compound; space group; method; result
Ti₆IrIn; Pm-3, #200; ML-DFT-r2SCAN; energy of the lowest plasmon mode 15.9 eV
K₃LaO₃; P2₁3, #198; ML-DFT-r2SCAN; wavenumber ν̃ of the most intense IR line 324 cm⁻¹
GaPb₃; Fm-3m, #225; ML-DFT-r2SCAN; reflectance at 650 nm 79.9 %
MnIH; Pmc2₁, #26; ML-r2SCAN+SOC; r2SCAN-calculated gap including spin-orbit effects 2.62 eV